All values below are estimates from a machine-learned model of what the named method would give, not calculations or measurements. Some random noise has been added.

The ML-estimated HSE06 functional places the pairwise binding energy for a single Ca atom replacing Ge as a nearest neighbour of the vanadium interstitial in SiGe, ordered as zinc blende (the real alloy is random) (remark: all defects neutral) at 2.3 eV.
The ML-estimated HSE06 result for the interstitial detachment energy (cost of moving the added interstitial far from the cluster, all species neutral) of an interstitial S atom added to a dopant-vacancy complex of composition Al2V in Ge (Fd-3m) is 5.1 eV.
The pair binding energy (energy of the isolated neutral defects minus that of the neutral pair) that ML-estimated HSE06 assigns to the nearest-neighbour configuration of Sr occupying one Ga site and substitutional N on the Sb site in zinc-blende GaSb is 2.05 eV.
System: an interface between ScGe and Si(110) containing the Cu interstitial (remark: an idealized interface); functional: ML-estimated r2SCAN; best-site segregation energy (interface minus semiconductor interior): -1.2 eV.
